Q: What does ML-r2SCAN meta-GGA give for BeIn<sub>2</sub>Y<sub>2</sub> (Ibam)?
A: The predicted E<sub>g</sub> is 0.00 eV.

Task: estimate the ML-r2SCAN meta-GGA result for NbRh<sub>2</sub>Zn<sub>2</sub> (I4/mcm).
Answer: predicted E<sub>g</sub> 0.00 eV

Q: What does ML-r2SCAN meta-GGA give for Na<sub>2</sub>La<sub>2</sub>MnTe<sub>4</sub> (C2/m)?
A: The predicted E<sub>g</sub> is 0.54 eV.

Task: estimate the ML-optB86b-vdW result for Na<sub>5</sub>Pr<sub>2</sub>Nd<sub>3</sub>S<sub>10</sub> (Cm) (remark: 4f levels left out).
Answer: predicted E<sub>g</sub> 2.06 eV

Task: estimate the ML-r2SCAN meta-GGA result for Sb<sub>3</sub>Pd<sub>5</sub>Se (P4/nmm).
Answer: predicted E<sub>g</sub> 0.00 eV

Q: What does ML-r2SCAN+rVV10 give for CuSiHgO<sub>4</sub> (Imma)?
A: The predicted E<sub>g</sub> is 1.04 eV.

Q: What does ML-r2SCAN meta-GGA give for Ba<sub>2</sub>CsF<sub>6</sub> (P-3m1)?
A: The predicted E<sub>g</sub> is 0.00 eV.

Q: What does ML-GGA-PBEsol give for ordered ZnSe<sub>0.75</sub>S<sub>0.25</sub> (P-43m)?
A: The predicted E<sub>g</sub> is 1.40 eV.